Properties predicted by machine learning

Task: estimate the ML-DFT-r2SCAN result for Sb₂₈Se₃₆Te₃₆ glass (remark: a learned potential made the glass).
Answer: static dielectric constant 36

Q: What does ML-DFT-r2SCAN give for a (113)-oriented tetragonal Zr₃Mn₂Ag surface in P4/mmm?
A: The work function Φ is 3.7 eV.